Estimates, from a fitted model

# ML-estimated C44 [GPa]; ML-estimated melting point [K]; ML-estimated atomic volume [Å³]; ML-estimated Debye temperature [K]; ML-estimated bulk modulus [GPa]
Cd0.99Bi0.01O | 50, 1619, 13.0, 339, 150
Sc4MnI2O12 | 47.6, 1596, 13.2, 420, 110
HoRhCo | 59, 1606, 16.4, 266, 140
KBaF3 | 15.2, 1324, 20, 281, 40
Cs2AgCeCl6 | 7.5, 986, 32, 163, 25
Zn0.74Fe0.18Mg0.0752Co0.0048Al2O4 | 142, 2020, 9.6, 749, 210
ScN0.99O0.01 | 180, 3336, 11.3, 846, 220
HSi2 | 16.7, 804, 17.7, 413, 31
MgSiPd2 | 72, 1548, 14.4, 295, 140
phosphorus mononitride (PN) | 29.8, 907, 13.0, 528, 59
Im-3m Nb0.8Mo0.2 | 30.9, 2436, 17.4, 292, 190
MgPt2 | 64, 1817, 15.9, 268, 170
TaFe2Sn (#225) | 113, 1802, 14.3, 347, 180
Zn6Rh | 47.6, 1037, 14.5, 341, 110
SrZnI4 | 5.9, 768, 40, 128, 17
BPdSbO6 | 72, 1301, 10.8, 499, 140